Task: estimate the ML-r2SCAN on a learned potential's paths result for F_i migration in CaPdF4 [P2_1/c, no. 14] (ion charge: -1, path: the easiest).
Answer: migration barrier E_m 0.3 eV

Task: estimate the ML-r2SCAN+rVV10 result for the (100) surface of Rb3AsSe3 [P213].
Answer: ionization potential 3.9 eV

Q: What does ML-r²SCAN give for the (331) cubic Laves phase YPt2 surface?
A: The electron work function is 3.6 eV.

Task: estimate the ML-r2SCAN+U result for the (111) surface of CsCaF3 [Pm-3m] (from the bulk band edges).
Answer: ionization potential 7.6 eV

Task: estimate the ML-r²SCAN result for RuAl/3C-SiC(110).
Answer: energy per unit interface area 2.2 J m-2

Q: What does ML-r2SCAN+rVV10 give for amorphous Al0.46P0.3Si0.14B0.1O1.096N0.516 (remark: a learned potential made the glass)?
A: The modulus of elasticity in tension is 133 GPa.

Q: What does ML-r2SCAN with hybrid band edges give for the a-B0.8Ge0.2O1.6/InGaAs2 interface (remark: a learned potential made the glass; this method failed a lab check)?
A: The conduction-edge offset (B0.8Ge0.2O1.6 minus InGaAs2) is 4.2 eV.

Q: What does ML-r2SCAN+rVV10 give for the Ni(111)–thortveitite-type Sc2Si2O7(111) interface (remark: this method failed a lab check)?
A: The work of separation is 1.1 J m-2.

Task: estimate the ML-r²SCAN result for TaVPd4 [Pmmm, no. 47].
Answer: formation energy -0.4 eV/atom

Task: estimate the ML-r2SCAN+rVV10 result for Ba2IrPd [P-3m1, no. 164].
Answer: formation energy -0.3 eV/atom

Task: estimate the ML-r2SCAN+rVV10 result for Tm3Tl2BCl2O8 [P312].
Answer: r2SCAN-BTE orientationally averaged lattice thermal conductivity at 300 K in the isotopically pure limit 2.0 W m-1 K-1

Task: estimate the ML-r2SCAN with HSE06 band edges result for a vacant silver site in Ba2Ag2Te3 [R-3m, no. 166] (at the chemical potential limit most favorable to the defect) (remark: further charges may be stable).
Answer: formation energy (E_F = E_g/2) -0.2 eV

Task: estimate the ML-r²SCAN result for Bi2MoO6 [C2/c].
Answer: CBM effective mass 2.3 m₀

Task: estimate the ML-r²SCAN result for the Zn_Pt + Pt_Zn antisite pair in PtZn [P-3m1, no. 164] (charge: 0).
Answer: energy cost of swapping two nearby atoms 1.5 eV

Task: estimate the ML-TASK result for AgMg2InS4 [I-42m, no. 121].
Answer: predicted E_gap 3.3 eV

Q: What does ML-r²SCAN give for Y2NiPt2 [Immm, no. 71]?
A: The plasma frequency ω_p is 3.8 eV.

Q: What does ML-r2SCANh give for ScAl4SiAs5 [P1, no. 1]?
A: The static dielectric constant is 13.

Task: estimate the ML-r2SCAN+rVV10 with HSE06 band edges result for a vacant yttrium site in CaY2Se4 [I-42d, no. 122] (at the chemical potential limit most favorable to the defect) (remark: further charges may be stable).
Answer: formation energy (E_F = E_g/2) 0.7 eV

Task: estimate the ML-r2SCAN+rVV10 with HSE06 band edges result for zinc at the selenium position in Sm2MgSe4 [Fd-3m, no. 227] (at the chemical potential limit most favorable to the defect) (remark: further charges may be stable).
Answer: formation energy (E_F = E_g/2) 1.2 eV

Task: estimate the ML-r2SCAN+rVV10 result for the (151) Ca2Au2Ge surface [Cmmm, no. 65].
Answer: electron work function 3.3 eV

Task: estimate the ML-r²SCAN result for Mg9AlAgGe2As10 [I-4, no. 82] (temperature: 300).
Answer: r2SCAN-BTE orientationally averaged lattice thermal conductivity at 300 K in the isotopically pure limit 3 W m-1 K-1

Task: estimate the ML model of a dielectric-dependent hybrid+SOC result for the PbTiO3–K0.5Ag0.5Ta0.25Nb0.75O3 heterointerface grown on BaZr0.75Sn0.25O3(001) (remark: this method failed a lab check).
Answer: valence band lineup (PbTiO3 measured from K0.5Ag0.5Ta0.25Nb0.75O3) 0.6 eV

Q: What does ML-HSE06+SOC give for the ZnCdSe (Zn fraction 0.3125)–In0.1875Al0.8125As0.75Sb0.25 heterointerface grown on InP(001) (remark: this method failed a lab check)?
A: The conduction band lineup (In0.1875Al0.8125As0.75Sb0.25 measured from Zn0.3125Cd0.6875Se) is 0.9 eV.

Q: What does ML-r²SCAN give for MgTa2Co3Sb3 [Cc, no. 9]?
A: The hole effective mass is 2.5 m₀.